| Formula | Space group | Case | Method | γ_surf [J m⁻²] |
|---|---|---|---|---|
| FeAl5 | P6322 | (30-34) surface | ML-r2SCAN+rVV10 | 1.44 |
| Ba2Sc2O5 | Cmce | (001) surface | ML-r2SCAN | 0.87 |